Machine-learning estimates for possibly hypothetical materials (not simulated directly):

[ML-r2SCAN+rVV10] GaAs(110) grown on Sr2Sn(001) (remark: this method failed a lab check): work of interfacial separation = 1.0 J/m²
[ML-r2SCAN+D3] amorphous As20S80 (remark: a learned potential made the glass): energy of formation = 0.0 eV per atom
[ML-HSE06 + spin-orbit coupling] Si/Si0.375Ge0.59375Sn0.03125 on GaAs(110) (remark: this method failed a lab check): valence band lineup (first layer measured from the second layer) = -0.4 eV
[ML-r2SCAN+U] In2Ga4Fe12O27 [P213], neutral O vacancy, O-rich: formation energy = 3.7 eV
[ML-DFT-r2SCAN] triclinic Zr11P7Ir2C2 [P1, No. 1]: bare plasma frequency ω_pl = 2.0 eV
[ML-DFT-r2SCAN] orthorhombic GeNbO [Amm2, No. 38]: bulk modulus K = 155 GPa
[ML-r2SCAN+rVV10 with HSE06 band edges] BaGeO3(001) contacted by Ni2Si(100) (remark: this method failed a lab check): Schottky barrier height for electrons = 0.9 eV
[ML-DFT-r2SCAN] amorphous Co-W-Mo-B (15 at.% W, 14 at.% Mo and 9 at.% B, balance Co) (remark: a learned potential made the glass): mass density = 11.2 g/cm3
[ML-DFT-r2SCAN] tetragonal EuMnSbF [P4/nmm, No. 129], at 300 K: lattice thermal conductivity without isotope scattering = 4 W/mK
[ML-DFT-r2SCAN] Al2Ga3Mo5Rh10 [P-31m]: bulk modulus K = 248 GPa
[ML-r2SCAN+rVV10 with HSE06 band edges] KHgF3(110)/CaGa2As2(11-20) heterointerface: valence band lineup (film measured from the substrate) = -2.6 eV
[ML-HSE06 + spin-orbit coupling] In0.75Al0.25P/Al0.0625Ga0.9375As0.375P0.625 on GaAs(110) (remark: this method failed a lab check): conduction band lineup (second layer measured from the first layer) = 0.1 eV
[ML-r2SCAN+rVV10] trigonal In-Ni-Sn-Bi compound InNiSn2Bi2 [P-3m1, No. 164]: predicted band gap = 0.0 eV
[ML-PBEsol+U] trigonal CrSnSbO6 [P-31c, No. 163]: high-frequency dielectric constant = 4.9
[ML-r2SCAN+rVV10] Mg2GeO4(111) grown on cubic PbTiO3(110) (remark: this method failed a lab check): work of interfacial separation = 2.8 J/m²
[ML-DFT-r2SCAN] amorphous GaLaON (38 at.% Ga, 4.7 at.% La, 43.5 at.% O and 13.7 at.% N) (remark: a learned potential made the glass): ε(0) = 14